Properties predicted by machine learning for known or invented materials:

an ML model of the study of a defect (r²SCAN+rVV10, against HSE06's band edges, with one trapped carrier's self-interaction removed) run on AgLiS3Si (No. 20), P-on-S substitution (remark: further charges may be stable) finished: mid-gap defect formation energy in the most favourable chemical-potential limit = 1.1 eV
ML-r²SCAN+rVV10 with HSE06 band edges run on rhodium(111)/single-layer WSSe (S side down) junction (remark: this method failed a lab check) finished: n-type SBH = 0.8 eV
ML-DD-RSH-CAM run on In3IrS4 (No. 9), In-on-Ir antisite (remark: further charges may be stable) finished: (+/0) level relative to the valence band maximum = 0.9 eV
an ML model of the study of adsorption in HSE06 (starting from r²SCAN's structures) run on CuNi2 (No. 164), (0001) surface finished: energy of adsorption of CH3 from the Heyd–Scuseria–Ernzerhof (HSE06) functional = 0.6 eV
ML-r2SCAN run on Nb impurity in Ni at T = 700 K finished: Gibbs energy of GB segregation = -0.6 eV
ML-HSE06+SOC run on Al0.1875Ga0.8125As/In0.9375Al0.0625P interface, strained to InP (110) (remark: this method failed a lab check) finished: conduction-band offset (In0.9375Al0.0625P minus Al0.1875Ga0.8125As) = 0.2 eV
ML-HSE06 run on O (R-3) finished: estimated energy gap = 4.6 eV
ML-r2SCAN run on AsNa3Se3 (No. 198) finished: high-frequency dielectric constant ε∞ (r2SCAN) = 5.0
ML-r²SCAN+rVV10 run on monolayer PtSe2 on Fe(110) finished: ideal work of separation (unrelaxed) = 1.8 J/m^2
ML-r²SCAN+rVV10 with HSE06 band edges run on CoAl(110) on K-ended KMgF3(001) (cubic perovskite structure) finished: n-type SBH = 5.2 eV
ML-r²SCAN+rVV10 run on amorphous As26Si25Te49 (remark: a learned potential made the glass) finished: Young modulus = 20 GPa
an ML model of a dielectric-dependent hybrid+SOC run on La0.5Bi0.5LuO3/Sr0.5Pb0.5ZrO3 interface, strained to LaInO3 (001) (remark: this method failed a lab check) finished: conduction-band offset (Sr0.5Pb0.5ZrO3 minus La0.5Bi0.5LuO3) = 0.4 eV
ML-HSE06+SOC run on In0.3125Ga0.6875P0.875Sb0.125/AlAs0.8125P0.1875 interface, strained to GaAs (001) (remark: this method failed a lab check) finished: valence-band offset (In0.3125Ga0.6875P0.875Sb0.125 minus AlAs0.8125P0.1875) = 0.5 eV
ML-HSE06+D3 run on Ca4HgO5 (No. 12) finished: static εr = 18
ML-r²SCAN+rVV10 run on Nb2CS2/single-layer tin selenide junction finished: ideal work of separation (unrelaxed) = 0.4 J/m^2
ML-r2SCAN run on LiMn3Ti (No. 129), (001) surface finished: DFT-r2SCAN adsorption energy of atomic oxygen = -1.7 eV
ML-r²SCAN+rVV10 run on C2/m As2Te3(001) on P42/mnm NiF2(100) (remark: this method failed a lab check) finished: interface separation energy = 0.3 J/m^2
ML-r2SCAN run on Br2Cl3N (No. 12) finished: static εr = 9
ML-r2SCAN run on amorphous Cu43P27Zr30 (remark: a learned potential made the glass) finished: mass density (ρ) = 6.7 g/cm^3
ML-r2SCAN run on FeGeO9Si3 (No. 188) finished: hole effective mass = 37 m_0
ML-r2SCAN run on MnCu4Al (Cmmm) finished: direction-averaged coefficient of linear thermal expansion (CLTE) at room temperature = 15 ppm/°C
ML-r2SCAN run on Y3In16Co3Pd2 (P1) finished: resistivity ρ at 300 K = 39 micro-ohm cm
ML-r2SCAN run on Mg3Mn14Rh7S2Se4 (No. 123) finished: ħω_p = 2.3 eV
ML-r²SCAN+rVV10 run on cubic cobalt monosilicide (100) grown on cubic indium phosphide (110) (remark: this method failed a lab check) finished: interface separation energy = 1.5 J/m^2